A fitted model's guesses for materials that may not exist (not simulated directly).

With ML-DFT-r2SCAN, we obtain for UZnBa2O6 in P21/c, monoclinic a static k value of 19.
Calculations on Hf3TiO8 in I-42m with ML-DFT-HSE06 yield a static k value of 41.